Estimated by a model fitted to DFT

hexagonal La2O3, C on La's site next to interstitial Na | ML-estimated HSE06 | binding energy for C_La(-5) + Na_i(+1) → C_La–Na_i(-4): 1.77 eV
monoclinic HfO2 (P21/c), 1NN complex of the Cu_i defect with Br at a site normally held by O | ML-HSE06 (remark: shallow levels aren't counted) | transition level above valence band (+3/+2): 2.06 eV
HfZrO4 (Pc), Mg_Zr-Zr_Hf complex, an ordered alloy | ML-HSE06 (remark: shallow levels aren't counted) | E_C − ε(0/-2): 4.44 eV
zinc-blende AlAs, Nb on Al's site next to interstitial Cl | ML-HSE06 | binding energy (positive if they attract) (Nb_Al(+1) + Cl_i(+1) → Nb_Al–Cl_i(+2)): 0.2 eV
θ-Al2O3, Cu_Al–V_Al complex in the -5 charge state | surrogate HSE06 | migration barrier: 2.15 eV
cassiterite (SnO2), Be_Sn-Sb_Sn pair | ML-estimated HSE06 | binding energy (positive if they attract) (between neutral defects): 2.43 eV
monoclinic ZrO2, Fe substituting for Zr paired with a missing Zr atom | ML-predicted HSE06 | association energy for Fe_Zr(-1) + v_Zr(-4) → Fe_Zr–v_Zr(-5): -0.47 eV
Ga2O3 (C2/m), H interstitial in the -1 charge state, β-phase | ML-predicted HSE06 | rate-limiting migration barrier: 1.03 eV
hexagonal GaN, 1NN complex of a vacant N site with Te at a site normally held by N | surrogate HSE06 (remark: shallow levels aren't counted) | +3/+2 thermodynamic level below the CBM: 3.17 eV
SiGe, ordered as zinc blende (the real alloy is random), boron on the germanium site next to magnesium substituting for germanium | ML-HSE06 | binding energy (positive if they attract) (B_Ge(-1) + Mg_Ge(0) → B_Ge–Mg_Ge(-1)): 0.28 eV
cuprite Cu2O, As on O's site next to Zr on Cu's site | surrogate HSE06 | binding energy with pair and constituents neutral: 1.93 eV
cubic BN, Cu interstitial paired with an extra Fe atom between lattice sites at nearest-neighbour distance | ML-predicted HSE06 (remark: shallow levels aren't counted) | transition level above valence band (+3/+2): 0.76 eV